Provenance: each value below was estimated by a machine-learned model emulating the named method, and none was calculated or measured. Some random noise has been added.

Using surrogate HSE06, we find that the binding energy for crystalline InGaZnO4, with Ga and Zn ordered in rows containing one W atom in place of a host In atom and one F atom in place of a host O atom as nearest neighbours (remark: all defects neutral) is about -0.4 eV.
Our surrogate r2SCAN estimate of the relaxed work of separation (impurity left on the energetically preferred surface) for an interface holding 9.0 atoms/nm² of B between Al3Sc(111) and fluorite-type CaF2(111) (remark: not checked against measurements) is 0.51 J/m².
The table lists the surrogate HSE06 pair binding energy (energy of the isolated neutral defects minus that of the neutral pair) for α-Al2O3 containing Ti occupying one Al site and an interstitial Mo atom as nearest neighbours as 2.07 eV.
In this work, the defect-defect binding energy for Re at a site normally held by W in the first coordination shell of the P-on-S substitution in bulk 2H-WS2 (remark: all defects neutral) at the surrogate HSE06 level is 0.69 eV.
Within surrogate r2SCAN+rVV10, the relaxed interfacial work of separation for the Au(001)/rock salt-type NaF(001) junction incorporating 6.7e14 atoms/cm² of B (remark: this method failed a lab check: a work of adhesion's change between two substrates) comes to 0.43 J/m2.
Density functional theory with surrogate r2SCAN puts the segregation energy (energy change on moving the dopant from inside the semiconductor to its most stable interface site) for the Ag interstitial at the interface between Nb3Pt and Si(001) (remark: an idealized interface) at -1.5 eV.
Checked the surrogate r2SCAN minimum segregation energy (interface minus semiconductor interior, at the most favourable site) for the Zr interstitial at the ZrNi3/Ge(001) interface (remark: an idealized interface) and got -2.44 eV.
At the surrogate HSE06 level, the binding energy for an extra Mn atom between lattice sites adjacent to substitutional Pd on the Si site in SiC (F-43m) (remark: all defects neutral) is 3.3 eV.
